Surrogate-model predictions

| compound | space group | case | functional | result |
|---|---|---|---|---|
| 4H-SiC | - | one Be atom in place of a host Si atom with a single F atom replacing Si as its nearest neighbour | ML-HSE06 | neutral complex dissociation energy 3.59 eV |
| zinc-blende GaAs | F-43m | B at a site normally held by Ga adjacent to the Cd_Ga substitutional defect | surrogate HSE06 | binding energy in the neutral charge state 0.11 eV |
| Hf0.5Zr0.5O2 in hafnia's polar orthorhombic form, with Hf and Zr in alternate (001) planes | - | Ca replacing a Zr atom paired with a Ta_Zr substitution | estimated HSE06 | stabilization energy of the pair in Ca_Zr(-2) + Ta_Zr(-1) → Ca_Zr–Ta_Zr(-3) -0.19 eV |
| α-quartz SiO2 | - | P_Si-Y_Si complex | ML-HSE06 | energy gain upon P_Si(+1) + Y_Si(0) → P_Si–Y_Si(+1) 0.85 eV |
| polar orthorhombic HfO2 | - | interstitial Hf atom as a nearest neighbour of substitutional P on the Hf site | ML-predicted HSE06 | binding energy (positive if they attract) (P_Hf(-3) + Hf_i(-1) → P_Hf–Hf_i(-4)) 2.38 eV |
| bixbyite In2O3 | Ia-3 | C on In's site next to N on O's site | ML-estimated HSE06 | binding energy (positive if they attract) (C_In(+1) + N_O(+2) → C_In–N_O(+3)) 2.05 eV |
| tetragonal GeO2 | - | Na_Ge-H_i complex | ML-estimated HSE06 | fixed-charge binding energy (q = 0) 1.33 eV |
| crystalline InGaZnO4, with Ga and Zn ordered in rows | - | Be on In's site next to interstitial H | ML-HSE06 | binding energy (positive if they attract) (Be_In(0) + H_i(+1) → Be_In–H_i(+1)) 0.6 eV |
| wurtzite GaN | - | La at a site normally held by Ga immediately neighbouring the In-on-Ga substitution | ML-predicted HSE06 | Fermi-level-dependent binding energy at mid-gap -0.04 eV |
| wurtzite AlN | - | Cr_i interstitial beside the aluminum vacancy | surrogate HSE06 | fixed-charge binding energy (q = -1) 4.63 eV |
| C | Fd-3m | Ga on the C sublattice next to the Cu_i defect | surrogate HSE06 | binding energy evaluated at mid-gap 1.64 eV |
| cubic BAs | F-43m | Mg_B-Li_i pair | surrogate HSE06 | binding energy at E_F = mid-gap 0.84 eV |
| θ-Al2O3 | C2/m | Nb substituting for Al as a nearest neighbour of Hf occupying one Al site | ML-predicted HSE06 | energy gain upon Hf_Al(-1) + Nb_Al(-1) → Hf_Al–Nb_Al(-2) 0.84 eV |
| hexagonal La2O3 | - | Hf occupying one La site as a nearest neighbour of substitutional Zn on the La site | surrogate HSE06 | binding energy (positive if they attract) (Hf_La(+1) + Zn_La(0) → Hf_La–Zn_La(+1)) 0.35 eV |
| beta-Si3N4 | P63/m | Cr interstitial paired with La on the Si sublattice at nearest-neighbour distance | estimated HSE06 | binding energy of the pair in charge state +2 1.78 eV |
| zinc-blende AlAs | F-43m | antimony substituting for aluminum beside carbon at an aluminum site | estimated HSE06 | binding energy for all-neutral constituents 0.72 eV |
| anatase TiO2 | - | Sn_Ti substitutional defect paired with S on the O sublattice at nearest-neighbour distance | ML-predicted HSE06 | binding energy, neutral complex from neutral partners 0.07 eV |
| h-BN | P63/mmc | complex of a Be_B substitution and interstitial manganese | ML-HSE06 | binding energy (positive if they attract) (Be_B(-1) + Mn_i(+2) → Be_B–Mn_i(+1)) 3.11 eV |
| B4 ZnO | - | C on O's site next to interstitial Li | surrogate HSE06 | equilibrium binding energy at mid-gap 0.2 eV |
| bixbyite Y2O3 | - | interstitial Fe atom adjacent to the Be_i defect | ML-estimated HSE06 | energy lowering upon pairing, Be_i(0) + Fe_i(-1) → Be_i–Fe_i(-1) 0.37 eV |
| monoclinic ZrO2 | P21/c | first-neighbour pair formed by substitutional W on the Zr site and the Mg-on-Zr substitution | ML-estimated HSE06 | binding energy (positive if they attract) (Fermi level at the host's own trapped hole's level) -0.22 eV |
| β-Ga2O3 | C2/m | indium replacing a gallium atom next to an extra, interstitial fluorine atom | ML-HSE06 | binding energy (positive if they attract) (between neutral defects) 0.13 eV |
| bulk 2H-MoS2 | - | Si on Mo's site next to Ti on Mo's site | surrogate HSE06 | binding energy associated with Si_Mo(0) + Ti_Mo(0) → Si_Mo–Ti_Mo(0) 0.22 eV |
| zinc-blende GaP | F-43m | complex of substitutional La on the Ga site and the S_P substitutional defect at nearest-neighbour separation | estimated HSE06 | binding energy (positive if they attract) (between neutral defects) 0.24 eV |